Rough figures, taken from calculations and perturbed at random

approximate r2SCAN gives In in interstitial configuration carrying total charge +1 in LaAlO3 (rhombohedral) (remark: r2SCAN's barrier changed by -0.31 eV from the smaller supercell to the larger, so it may not be converged in the cell's size) an energy barrier for diffusion (excluding formation) (within the (0 0 1) plane) of 1.02 eV.

approximate HSE06 predicts that interstitial Pt atoms carrying total charge 0 in AlN [P63mc] (wurtzite) has a diffusion barrier (within the (0 0 1) plane) of 1.11 eV.